Task: estimate the ML-r2SCAN result for Ca2La3As3 (Immm).
Answer: plasma frequency 2.02 eV

Q: What does ML-r2SCAN give for rhombohedral ZrHfN₂(101̄1) (R3̄m, no. 166)?
A: The work function is 3.26 eV.

Task: estimate the ML-r2SCAN result for the (01-11) surface of CaGe (P3m1).
Answer: work function 3.28 eV

Task: estimate the ML-HSE06+SOC result for the Zn₀.₂₅Cd₀.₇₅Se–AlAs₀.₁₈₇₅P₀.₀₆₂₅Sb₀.₇₅ heterointerface, coherently strained to (001)-oriented ZnTe (remark: this method failed a lab check).
Answer: hole barrier from the first layer into the second -1.03 eV